Machine-learning estimates (not first-principles results).

When SrNi3S3 (P63/m) is calculated with ML-HSE06 with spin–orbit coupling, the me* is 1.0 m₀.
When Cd2 Mg1 O3 (Cmc2₁, #36) is calculated with ML-r²SCAN, the me* is 0.22 m₀.